amorphous SiO₂/HfO₂ gate stack with 50% W–50% Yb oxide dipole layer by ML-r²SCAN (remark: a learned potential made the glass; this method failed a lab check; the HfO2 is largely crystalline) -> shift in threshold voltage -0.10 V
Sr2In7Cu2Hg3Ir3 (space group P42/mnm) by ML-r²SCAN -> bulk modulus B 83 GPa